According to ML-r2SCAN+rVV10, rhombohedral Tl6SnBr8 (R-3, No. 148) has a valence-band hole effective mass within the ab plane of 3 m_0. According to ML-r2SCAN+rVV10, rhombohedral NaCe2NdMn8Se14 (R-3c, No. 167) has a valence-band hole effective mass within the ab plane of 5 m_0. At the ML-r2SCAN+rVV10 level, SbCl3F2 (I-4) shows a valence-band hole effective mass within the ab plane of 17 m_0. According to ML-r2SCAN+rVV10, Ca5Sb2Se2 (P4/mmm) has a valence-band hole effective mass within the ab plane of 0.4 m_0. According to ML-r²SCAN, tetragonal Ag5HoMo4O16 (I4_1/a, No. 88) has a valence-band hole effective mass within the ab plane of 7 m_0. According to ML-r2SCAN+rVV10, tetragonal Ca2HCl3 (P-4m2, No. 115) has a valence-band hole effective mass within the ab plane of 4 m_0. According to ML-r²SCAN, tetragonal PbAl4Sb2O12 (P4_2nm, No. 102) has a valence-band hole effective mass within the ab plane of 1.5 m_0. At the ML-r²SCAN level, rhombohedral InF3 (R-3c, No. 167) shows a valence-band hole effective mass within the ab plane of 6 m_0. According to ML-r²SCAN, rhombohedral NaLiTa2O6 (R-3, No. 148) has a valence-band hole effective mass within the ab plane of 2.7 m_0. At the ML-r2SCAN+U level, rhombohedral Zn2Mn3CrO8 (R-3m, No. 166) shows a valence-band hole effective mass within the ab plane of 2.8 m_0. At the ML-r2SCAN+U level, trigonal Sr3CoTa2O9 (P-3m1, No. 164) shows a valence-band hole effective mass within the ab plane of 4 m_0. According to ML-r2SCAN+rVV10, Na2LiInCl6 (R-3m) has a valence-band hole effective mass within the ab plane of 3 m_0.